A machine-learned model estimated all of the following values to approximate the stated functional; they are not calculations or measurements. Some random noise has been added.

For a complex of one C atom adsorbed on the sheet and one Zn atom adsorbed on the sheet at nearest-neighbour separation in monolayer MoS2, the pairing energy (isolated neutral defects minus neutral pair, positive if bound) expected from estimated HSE06 is 2.4 eV.
The entry for the 1NN complex of one Mn atom in an interstitial position with the V_Zn defect in crystalline InGaZnO4, with Ga and Zn ordered in rows records the estimated HSE06 pairing energy (isolated neutral defects minus neutral pair, positive if bound) as 7.3 eV.
The predicted neutral-pair binding energy for a single Al interstitial adjacent to Be substituting for Mg in MgO, using estimated HSE06, is 3.93 eV.
Turning to a complex of O at an interstitial site and Si at a site normally held by O at nearest-neighbour separation in crystalline InGaZnO4, with Ga and Zn ordered in rows, the estimated HSE06 neutral complex binding energy amounts to 4.9 eV.
The short answer is that the estimated HSE06 binding energy for Te occupying one O site as a nearest neighbour of a single Co atom replacing Sc in bixbyite Sc2O3 (remark: all defects neutral) is about 2.6 eV.
For the Mg_Te substitutional defect and an adsorbed Na atom on neighbouring sites in monolayer MoTe2, the binding energy (energy released when two neutral defects form a neutral pair) at the estimated HSE06 level of theory is about 1.65 eV.
Evaluating the defect binding energy (pair and separate parts all uncharged, positive means bound) for fluorite CeO2 containing substitutional Ni on the Ce site and one Pt atom in an interstitial position as nearest neighbours with estimated HSE06 gives 4.3 eV.
The defect-pair binding energy (all species neutral, positive for attraction) for GeO2 (P42/mnm) containing one C atom in place of a host O atom and interstitial Cu as nearest neighbours, according to estimated HSE06, is 2.8 eV.
For a single Au atom replacing Zn and one Ti atom in an interstitial position in adjacent positions in the wurtzite ZnO lattice, the neutral binding energy (referenced to the two isolated neutral defects, positive if pairing is favoured) expected from estimated HSE06 is 4.5 eV.
Note that the estimated HSE06 pair stabilization energy (energy saved by combining two neutral defects into a neutral complex) for the nearest-neighbour pair of one Cr atom in an interstitial position and interstitial C in rhombohedral LaAlO3 is 5.32 eV.
With exchange and correlation described by estimated HSE06, the neutral-pair binding energy for a complex of Hf occupying one Al site and substitutional Br on the As site at nearest-neighbour separation in zinc-blende AlAs is 0.1 eV.
